ML estimates for possibly hypothetical materials:

crystal & space group & theory & λ × ρ$_0$ [×10⁻¹⁶ Ω m²] \\
\hline
TaHfCP & #6 & ML-r²SCAN & 43.2 \\
Ni$_2$La$_3$Si$_3$ & #63 & ML-r²SCAN & 32.6 \\
Ga$_2$RhLa & #65 & ML-r²SCAN & 14.4 \\
Hf2SnN & P63/mmc & ML-r²SCAN & 11.9 \\
Sr3Pt4Si2 & C2/m & ML-r²SCAN & 23.7 \\
Ti2Te & C2/m & ML-r²SCAN & 40.0 \\
Bi$_2$NdO$_4$Se & #123 & ML-r²SCAN & 45.9 \\
Ba$_4$SBr$_4$ & #12 & ML-r²SCAN+rVV10 & 35.2 \\